- Li12Bi3B8N4 (space group R-3m): ML-DFT-r2SCAN bulk modulus K 55 GPa